Rough figures, taken from calculations and perturbed at random

* wurtzite BeO, B_Be-H_i complex: approximate HSE06 (remark: B_Be–H_i(-4) may not be converged) binding energy of the complex formed via B_Be(-3) + H_i(-1) → B_Be–H_i(-4) 0.48 eV
* monoclinic ZrO2, Mg_Zr substitutional defect with Nb at a site normally held by Zr as its nearest neighbour: approximate HSE06 (remark: the host may rearrange around Mg_Zr–Nb_Zr(+2); the host may rearrange around Mg_Zr(+2)) binding energy evaluated at the host's own trapped hole's level -0.21 eV
* YF3, mobile interstitial Ta in charge state +5, orthorhombic: approximate r2SCAN (remark: The lowest form's or the saddle's largest moves, in the smaller cell and then in HSE06, add up to over 0.8 Å, so HSE06's value is less sure) diffusion barrier (along [0 1 0]) 1.74 eV
* α-Al2O3, first-neighbour pair formed by C substituting for Al and F occupying one O site: approximate HSE06 (remark: C_Al–F_O can rearrange into a lower defect) ε(+2/+1) above the valence band maximum 4.59 eV
* wurtzite ZnO, F on O's site next to interstitial H: approximate HSE06 binding energy (positive if they attract) (between neutral defects) -0.1 eV
* hexagonal GaN, Ca on Ga's site next to P on N's site: approximate HSE06 (remark: Ca_Ga–P_N(+5) can rearrange into a lower defect; Ca_Ga–P_N(+5) may not be converged; Ca_Ga–P_N can rearrange into a lower defect) +5/+1 charge-state transition energy above the VBM 0.61 eV
* 4H-SiC in P63mc, complex of B replacing a Si atom and a Mg_Si substitution: approximate HSE06 (remark: B_Si–Mg_Si can rearrange into a lower defect) fixed-charge binding energy (q = -2) 0.27 eV
* α-quartz SiO2, C_O-V_O pair: approximate HSE06 (remark: C_O–v_O(+2) has rearranged away from the named sites; the host may rearrange around C_O–v_O(+2); a lower state of C_O–v_O(+2) may be missing; C_O–v_O(+2) may not be converged) pair binding energy (C_O(0) + v_O(+2) → C_O–v_O(+2)) 0.89 eV
* InGaZnO4 in P2/m, vacancy on the O sublattice paired with the Sn_Ga substitutional defect at nearest-neighbour distance, an ordered alloy: approximate HSE06 +3/+1 charge-state transition energy above the VBM 1.29 eV
* monoclinic HfO2, nearest-neighbor pair of substitutional N on the O sublattice and a N_O substitution: approximate HSE06 location of ε(+3/+2) above the valence band edge 1.91 eV
* zinc-blende GaAs, As on Ga's site next to Zn on Ga's site: approximate HSE06 binding energy (positive if they attract) (Fermi level at mid-gap) 0.68 eV
* β-Si3N4, Al_Si-V_N complex: approximate HSE06 binding energy for all-neutral constituents 3.57 eV